Rough figures, taken from calculations and perturbed at random.

Applied to the Si0.75Ge0.25/Si(001) heterojunction with H incorporated interstitially at the interface (1.69 × 10¹⁴ atoms per square centimeter) (remark: the alloy is an ordered stand-in), approximate HSE06 hybrid DFT gives the ΔE for impurity transfer (bulk Si → bulk Si0.75Ge0.25) as -0.1 eV.
Note that the approximate HSE06 + spin-orbit coupling barrier height for electrons going from the first layer to the second layer for the junction between Hg0.0625Mg0.9375Te and InSb, coherently strained to (110)-oriented InSb (remark: this method failed a lab check: barrier for electrons) is about -1.1 eV.
Next is H at an interstitial site neighboring the O vacancy in cubic scandia (No. 206), where approximate PBE0 puts the pairing energy (positive if bound) for V_O^× + H_i′ → (V_O–H_i)′ at 0.2 eV.
The short answer is that the approximate r2SCAN meta-GGA E_m (3D, upper bound) for Ti-vacancy-assisted migration of Ti-site Si in hcp titanium (No. 194) is about 1.73 eV.
With approximate r2SCAN meta-GGA, the impurity segregation energy (interface minus bulk Si0.75Ge0.25) for the Si/Si0.75Ge0.25(001) heterostructure with Se replacing an interfacial Ge or Si atom (0.83 × 10¹⁴ atoms per square centimeter) (remark: the alloy is an ordered stand-in) is 0.05 eV.
Using approximate HSE06 hybrid DFT, we find that the pairing energy (positive if bound) for neutral pair from neutral constituents for Ga on the In site neighboring F on the O site in bixbyite indium(III) oxide (No. 206) is 0.1 eV.
If approximate HSE06 hybrid DFT is used for Y on the Zr site neighboring Ta on the Hf site in HZO (HfZrO4) (No. 7, chemically ordered alloy), the resulting pairing energy (positive if bound) for neutral pair from neutral constituents is 4.12 eV.
As for C on N's site next to Zn on Al's site in wurtzite AlN (P63mc), the pairing energy (positive if bound) for C_N^× + Zn_Al^× → (C_N–Zn_Al)^× with approximate HSE06 hybrid DFT comes out at 1.0 eV.
Turning to Ta-vacancy-assisted migration of Ta-site Mn in bcc tantalum metal (No. 229), the approximate r2SCAN meta-GGA activation energy of diffusion amounts to about 3.72 eV.
